Q: What does ML-r2SCAN+U give for BeNiO$_2$ (space group No. 63)?
A: The hole eff. mass is 1.42 mₑ.

Q: What does ML-r2SCAN+rVV10 give for Cl$_6$KMgSc (space group No. 163)?
A: The hole eff. mass is 7.2 mₑ.

Task: estimate the ML-DFT-r2SCAN result for Ca7SnPt4O16 (space group P-62m).
Answer: hole eff. mass 3.3 mₑ

Task: estimate the ML-r2SCAN+U+rVV10 result for Br$_6$Cl$_2$MnNa$_6$ (space group No. 225).
Answer: hole eff. mass 3.18 mₑ

Task: estimate the ML-r2SCAN, averaged at 300 K, over all directions result for Ga$_2$Ge$_2$O$_7$ (space group No. 15).
Answer: mean hole effective mass m$_h$* 4.9 mₑ

Task: estimate the ML-DFT-r2SCAN result for Sr20S3N10O2 (space group Cmcm).
Answer: hole eff. mass 3.4 mₑ

Task: estimate the ML-r2SCAN+U result for Mo$_4$Ni$_3$O$_{15}$ (space group No. 9).
Answer: hole eff. mass 13.1 mₑ

Q: What does ML-r2SCAN+rVV10 give for Cs2NaGaSb2 (space group Pna21)?
A: The hole eff. mass is 1.03 mₑ.